Estimated by a model fitted to DFT

crystal	symmetry	system	functional	result
TiO2	-	Mo interstitial in charge state +6, anatase	ML-predicted HSE06	migration energy 2.38 eV
SiC	F-43m	+3 state of La substituting Si and migrating via a Si vacancy, 3C	estimated r2SCAN	migration barrier 5.91 eV